Rough figures, taken from calculations and perturbed at random

Q: What does approximate HSE06 give for the Al_Zr-Sr_Zr complex in monoclinic ZrO2 in P21/c (remark: the host may rearrange around Al_Zr–Sr_Zr(0); the host may rearrange around Al_Zr–Sr_Zr(-1))?
A: The thermodynamic 0/-1 level above the valence band is 0.93 eV.

Q: What does approximate HSE06 give for the Mg_Si-H_i pair in 4H-SiC in P63mc?
A: The thermodynamic +1/0 level above the valence band is 0.49 eV.

Task: estimate the approximate HSE06 result for a complex of zinc in place of one gallium atom and a gallium interstitial in β-Ga2O3 (remark: at or just beyond a band edge in HSE06).
Answer: position of the +2/0 level above the VBM 4.52 eV

Q: What does approximate HSE06 give for the Ga_Hf-Sr_Hf pair in Hf0.5Zr0.5O2 in hafnia's polar orthorhombic form, with Hf and Zr in alternate (001) planes (remark: the host may rearrange around Ga_Hf–Sr_Hf(-1))?
A: The transition level above valence band (-1/-3) is 1.69 eV.

Task: estimate the approximate HSE06 result for a complex of Ge at an Al site and Y on the Al site in α-Al2O3 (remark: Ge_Al–Y_Al(-3) may not be converged; some electrons of Ge_Al–Y_Al(-3) may be the host's own).
Answer: energy of the -1/-3 transition above the valence band top 7.81 eV

Task: estimate the approximate HSE06 result for C on the O site next to an extra, interstitial F atom in bixbyite In2O3 (remark: C_O–F_i(+3) can rearrange into a lower defect; C_O–F_i(+3) may not be converged; C_O–F_i(+2) can rearrange into a lower defect).
Answer: +3/+2 ionization level above the VBM 2.36 eV